Surrogate-model predictions for materials that may not exist:

rhombohedral Gd₃BGe₄O₁₄ [R3̄m] by ML-r²SCAN → predicted energy band gap 3.93 eV